Machine-learning estimates, not calculations

Calculations on Pnnm PtGe2(010) on P-3m1 ZrTe2(0001) with ML-r²SCAN+rVV10 yield a W_sep of 0.48 J/m^2. With ML-r²SCAN+rVV10, we obtain for a tetragonal TiAlN2(001) [rock salt (100)]/cubic NdTe(100) junction a W_sep of 1.06 J/m^2. With ML-r²SCAN+rVV10, we obtain for a trigonal Ta2C(01-11)/cubic TmAu(110) junction a W_sep of 2.87 J/m^2. With ML-r²SCAN+rVV10, we obtain for a cubic Cr(100)/orthorhombic W2C(101) junction a W_sep of 4.92 J/m^2. Calculations on an orthorhombic PtGe(101)/orthorhombic Nb2B3(010) junction with ML-r²SCAN+rVV10 yield a W_sep of 3.77 J/m^2. Calculations on an orthorhombic Pd7Se4(110)/hexagonal Ti3AlC2(0001) junction with ML-r²SCAN+rVV10 yield a W_sep of 4.31 J/m^2. With ML-r²SCAN+rVV10, we obtain for a hexagonal Cd(10-11)/cubic LiF(100) junction (remark: this method failed a lab check: work of separation) a W_sep of 0.31 J/m^2. With ML-r²SCAN+rVV10, we obtain for a hexagonal LaCu2(10-11)/hexagonal AlTi4N3(0001) junction a W_sep of 3.13 J/m^2. Calculations on P-6m2 NbN(10-11) on Fddd RuAl2(111) with ML-r²SCAN+rVV10 (remark: this method failed a lab check: work of separation) yield a W_sep of 3.4 J/m^2. Calculations on a cubic Rh(111)/cubic Rh2P(111) junction with ML-r²SCAN+rVV10 yield a W_sep of 3.4 J/m^2. With ML-r²SCAN+rVV10, we obtain for a TaN(11-20) (P-6m2)/hexagonal Ti(10-11) junction a W_sep of 4.88 J/m^2. Calculations on an orthorhombic PtSi(101)/monoclinic HfSe3(001) junction with ML-r²SCAN+rVV10 (remark: this method failed a lab check: work of separation) yield a W_sep of 0.86 J/m^2. With ML-r²SCAN+rVV10, we obtain for a tetragonal Pd4S(110)/hexagonal Cr2AlC(0001) junction a W_sep of 4.8 J/m^2. Calculations on an orthorhombic FeAl3Si2(001)/cubic HfW2(100) junction with ML-r²SCAN+rVV10 yield a W_sep of 4.75 J/m^2. With ML-r²SCAN+rVV10, we obtain for a tetragonal Hf2Si(101)/cubic YZn(110) junction a W_sep of 2.69 J/m^2. With ML-r²SCAN+rVV10, we obtain for a cubic ThO2(110)/orthorhombic La2TiO5(100) junction a W_sep of 1.65 J/m^2. With ML-r²SCAN+rVV10, we obtain for an orthorhombic ScGe(010)/tetragonal Cu2CdSnTe4(001) junction (remark: this method failed a lab check: work of separation) a W_sep of 1.33 J/m^2. With ML-r²SCAN+rVV10, we obtain for a monoclinic ScTaO4(110)/orthorhombic YAlO3(001) junction a W_sep of 1.86 J/m^2. Calculations on Sn(100) on Ta2O5(111) (B-type pentoxide structure) with ML-r²SCAN+rVV10 (remark: this method failed a lab check: a work of adhesion's change between two substrates) yield a W_sep of 0.46 J/m^2. Calculations on Pm-3m LaPd3(110) on Im-3m Ta(100) with ML-r²SCAN+rVV10 yield a W_sep of 4.4 J/m^2. With ML-r²SCAN+rVV10, we obtain for Ibam Ti6Ge5(110) on P-31c Ti3O(10-10) a W_sep of 3.55 J/m^2. Calculations on P6/mmm La10Si8O3(10-10) on Pm-3n Cr3Si(100) with ML-r²SCAN+rVV10 yield a W_sep of 2.92 J/m^2. Calculations on a cubic Ge(110)/cubic Rb2SnCl6(110) junction with ML-r²SCAN+rVV10 yield a W_sep of 0.71 J/m^2. Calculations on a cubic Pt(110)/orthorhombic Cu2GeTe3(010) junction with ML-r²SCAN+rVV10 yield a W_sep of 2.34 J/m^2.